Note: every value here is a machine-learned estimate of the named method's result; none was calculated or measured. Some random noise has been added.

Evaluating the relaxed work of separation for PtSi(011) covered first with 2.6e14 S atoms per square centimetre and then with TiN(001) (remark: this method has passed no lab check, and failed one on pairs that react) with surrogate r2SCAN+rVV10 gives 1.0 J/m2.
If you need the bulk-to-interface segregation energy for the a-HfTiO4/Si(100) heterointerface hosting an interstitial W atom (remark: an idealized interface; a learned potential made the glass), surrogate DFT-r2SCAN gives about 0.58 eV.
[surrogate DFT-r2SCAN] The solute segregation energy (energy with the dopant at its preferred interface site less that with it in the semiconductor) for interstitial vanadium at the interface between HfSn and Si(100) (remark: an idealized interface) is about -2.5 eV.
For a system consisting of the Nb interstitial at the plane of contact between Ga and Si(111) (remark: an idealized interface), the surrogate DFT-r2SCAN energy of segregation (dopant at the optimal interface site minus dopant in the semiconductor) is -1.8 eV.
The surrogate DFT-r2SCAN functional places the segregation energy (best interface site versus semiconductor bulk, negative values favour pile-up) for a substitutional Ga atom sitting between the RhGe (MnP type) film and the Si(100) surface (remark: an idealized interface) at about -1.0 eV.
